# Predictions of a model fitted to DFT for possibly hypothetical materials

Task: estimate the ML-r²SCAN result for melt-quenched amorphous In–As–Te (42 at.% In, 44 at.% As and 14 at.% Te) (remark: a learned potential made the glass).
Answer: low-frequency dielectric constant 24

Task: estimate the ML-r²SCAN result for VIr3 on GaN(0001).
Answer: interfacial energy 1.9 J m⁻²

Q: What does ML-r²SCAN give for orthorhombic BaPtIn₂ [Cmcm]?
A: The plasma frequency is 3.8 eV.

Task: estimate the ML-DD-RSH-CAM result for an oxygen monovacancy in orthorhombic CoReO₄ [Cmmm] (remark: further charges may be stable).
Answer: acceptor level (−1/0) above E_v 1.8 eV

Q: What does ML-HSE06 give for rhombohedral MgBi₃Pd [R3̄c]?
A: The estimated electronic band gap is 0.0 eV.

Task: estimate the ML model of a dielectric-dependent hybrid + SOC result for SrZr0.75Hf0.25O3/Sr0.5Pb0.5SnO3 on Ca0.5Pb0.5HfO3(001) (remark: this method failed a lab check).
Answer: ΔE_c (second layer relative to the first layer) -1.8 eV

Task: estimate the ML-HSE06 + SOC result for the AlAs₁₋ₓPₓ (x = 0.125)/InAs₀.₆₂₅P₀.₁₈₇₅Sb₀.₁₈₇₅ interface, coherently strained to (001)-oriented GaAs (remark: this method failed a lab check).
Answer: ΔE_c (second layer relative to the first layer) -0.6 eV

Q: What does an ML model of a dielectric-dependent hybrid + SOC give for the β-(AlₓGa₁₋ₓ)₂O₃ (x = 0.625)/β-Al₁.₂₅In₀.₅Ga₀.₂₅O₃ interface, coherently strained to (010)-oriented β-Al₁.₅In₀.₂₅Ga₀.₂₅O₃ (remark: this method failed a lab check)?
A: The ΔE_c (second layer relative to the first layer) is -1.0 eV.

Task: estimate the ML-r²SCAN with hybrid band edges result for a-Hf₀.₈In₀.₂O₁.₉ in contact with 4H-SiC (remark: a learned potential made the glass; this method failed a lab check).
Answer: ΔE_c (insulator relative to the semiconductor) 0.0 eV

Task: estimate the ML model of a dielectric-dependent hybrid + SOC result for the potassium niobate/silver antimonate interface, coherently strained to (001)-oriented BiInO₃ (remark: this method failed a lab check).
Answer: ΔE_c (second layer relative to the first layer) -1.4 eV

Task: estimate the ML-B3LYP result for triclinic Be₃Tl₂B₂As₆ [P1].
Answer: formation energy from the elements -0.1 eV/atom

Task: estimate the ML-r²SCAN result for orthorhombic YPS [Pnma].
Answer: effective mass of electrons 0.3 m0

Q: What does ML-r²SCAN give for monoclinic CoAl₅W₃O₁₈ [C2/m]?
A: The compression modulus is 239 GPa.

Q: What does ML-r²SCAN+rVV10 with HSE06 band edges give for interstitial Ni in BiIn2GaS6 [P21/m] (in the growth that favours it most) (remark: further charges may be stable)?
A: The formation energy (E_F = E_g/2) is 0.9 eV.

Q: What does ML-r²SCAN give for VIr₃ deposited on cadmium telluride (001)?
A: The interfacial energy is 1.5 J m⁻².

Task: estimate the ML-r²SCAN result for monoclinic Ca₂TiGaTeAuO₈ [C2/c].
Answer: compression modulus 118 GPa